Estimated by a model fitted to DFT

formula, method, remark, ideal work of separation (W_sep) [J/m2]
cubic Ca(111)/cubic PtAl(100) junction, surrogate r2SCAN+rVV10, -, 2.4
Fd-3m Si(100) on Pbcn Rh2S3(100), surrogate r2SCAN+rVV10, -, 2.1
cubic Ti2C(111)/face-centered cubic Pd(111) junction, surrogate r2SCAN+rVV10, -, 5.8
orthorhombic RuB2(001)/hexagonal Zr(10-11) junction, surrogate r2SCAN+rVV10, -, 4.9
body-centered tetragonal Pa(110)/rhombohedral RbLuO2(10-14) junction, surrogate r2SCAN+rVV10, this method failed a lab check: work of separation, 1.7
Pm-3m TmIn3(111) on P63mc InN(11-20), surrogate r2SCAN+rVV10, this method failed a lab check: work of separation, 2
Fm-3m LaS(100) on Im-3m Cr(110), surrogate r2SCAN+rVV10, -, 1.8
F-43m LiAlSi(110) on Fm-3m PbSe(110), surrogate r2SCAN+rVV10, -, 1.1
orthorhombic BaPd(111)/cubic NbC(100) junction, surrogate r2SCAN+rVV10, -, 1.5
face-centered cubic Au(100)/body-centered cubic Nb(111) junction, surrogate r2SCAN+rVV10, -, 3.8
P63/mmc ZrNi3(10-11) on Fm-3m Rh2P(100), surrogate r2SCAN+rVV10, -, 4.8
tetragonal TiGa3(112)/monoclinic MoO2(10-1) junction, surrogate r2SCAN+rVV10, -, 1.9
hexagonal Hf(0001)/hexagonal V2AlC(0001) junction, surrogate r2SCAN+rVV10, -, 4.6
P63/mmc Mo2GaC(0001) on Fm-3m Na2O(110), surrogate r2SCAN+rVV10, this method failed a lab check: work of separation, 1.8
P213 RhSi(110) on F-43m GaP(110), surrogate r2SCAN+rVV10, this method failed a lab check: work of separation, 1.4
Pmmn Cu3Al(021) on Fd-3m LaMg2(111), surrogate r2SCAN+rVV10, -, 2.3
cubic ScSb(100)/rhombohedral RbSmS2(0001) junction, surrogate r2SCAN+rVV10, this method failed a lab check: work of separation, 0.2
P21/m V2O5(001) on R-3m RbTmS2(0001), surrogate r2SCAN+rVV10, -, 0.6
hexagonal Na3As(10-10)/hexagonal AlN(10-10) junction, surrogate r2SCAN+rVV10, -, 1.1
NaCl-type InTe(110)/cubic TiN(100) junction, surrogate r2SCAN+rVV10, -, 0.9
cubic LaAlO3(100)/scheelite-type CaWO4(001) junction, surrogate r2SCAN+rVV10, -, 1.6
body-centered cubic W(111)/orthorhombic Ir3Si4(100) junction, surrogate r2SCAN+rVV10, -, 4.6
cubic La(111)/tetragonal SnO2(110) junction, surrogate r2SCAN+rVV10, this method failed a lab check: work of separation, 3.3
P63/mmc Re(10-10) on P6422 TaSi2(10-11), surrogate r2SCAN+rVV10, -, 5.1